Rough figures, taken from calculations and perturbed at random

monoclinic HfO2 [P21/c], first-neighbour pair formed by one Al atom in place of a host Hf atom and Ta occupying one Hf site by approximate HSE06 → transition level above valence band (+1/0) 0.6 eV
4H-SiC, complex of substitutional beryllium on the silicon sublattice and a scandium atom occupying a silicon site by approximate HSE06 (remark: Be_Si–Sc_Si(+1) can rearrange into a lower defect; Be_Si–Sc_Si can rearrange into a lower defect) → transition level above valence band (+1/0) 0.43 eV
β-Ga2O3, nearest-neighbor pair of the Ga vacancy and In in place of one Ga atom by approximate HSE06 (remark: In_Ga–v_Ga(-3) may not be converged; In_Ga–v_Ga can rearrange into a lower defect) → transition level above valence band (-2/-3) 2.52 eV
zinc-blende InP [F-43m], Se on P's site next to Sn on In's site by approximate HSE06 → position of the +2/+1 level above the VBM 1.69 eV